Machine-learning estimates, not calculations

formula & functional & remark & result \\
\hline
TaN(10−11) (ε-TaN type)/Zr(0001) interface & ML-estimated r2SCAN+rVV10 & this method has passed no lab check, and failed one on pairs that react & interface separation energy 4.38 J m⁻² \\
Ge2Sb2Te5(0001) [P-3m1] on a MoSe2(0001) [P6_3/mmc] substrate & ML-estimated r2SCAN+rVV10 & - & work of separation per unit area 0.27 J m⁻² \\
Pnma IrGe(011) on P63/mmc YCuO2(10-10) & ML-estimated r2SCAN+rVV10 & this method failed a lab check: work of separation & work of separation per unit area 1.23 J m⁻² \\
P-3m1 Ta2C(01-11) on P-3m1 Tm2O2S(0001) & ML-estimated r2SCAN+rVV10 & this method failed a lab check: work of separation & work of separation per unit area 2.21 J m⁻² \\
Rb2SnCl6(110) [Fm-3m] on an AlF3(11-20) [R-3c] substrate & ML-estimated r2SCAN+rVV10 & - & work of separation per unit area 0.6 J m⁻² \\
Fd-3m Bi2Ru2O7(111) on P-3m1 CaMg2Bi2(0001) & ML-estimated r2SCAN+rVV10 & this method failed a lab check: work of separation & work of separation per unit area 1.47 J m⁻² \\
Fd-3m ZrW2(110) on P63/mmc Ta2AlC(0001) & ML-estimated r2SCAN+rVV10 & - & work of separation per unit area 4.98 J m⁻² \\
AgMg(110) on HfGeO4(001) (scheelite structure) & ML-estimated r2SCAN+rVV10 & this method failed a lab check: a work of adhesion's change between two substrates & interface separation energy 1.52 J m⁻² \\